Ca2AlAg3 (Fmmm) | ML-r²SCAN | ε_2 at 633 nm 9.7
La₃Ni₂GePd₆ (Fmm2, #42) | ML-r²SCAN | ε_2 at 633 nm 19.9